{"formula": "Sn (100)–ML α-In2Se3 (octahedral In down) interface", "xc": "ML-r2SCAN+rVV10", "unrelaxed interfacial cleavage energy [J/m2]": 0.5}
{"formula": "NbC (100)–ML BiOBr interface", "xc": "ML-r2SCAN+rVV10", "unrelaxed interfacial cleavage energy [J/m2]": 0.5}